{"formula": "glassy (ZnO)₀.₇₈₂(GeO₂)₀.₂₀₃(In₂O₃)₀.₀₁₅", "xc": "ML-r²SCAN", "remark": "a learned potential made the glass", "static dielectric constant": 11.8}
{"formula": "glassy (BaO)₀.₆₀₁(In₂O₃)₀.₂₆₆(Al₂O₃)₀.₁₃₃", "xc": "ML-r²SCAN", "remark": "a learned potential made the glass", "static dielectric constant": 14.0}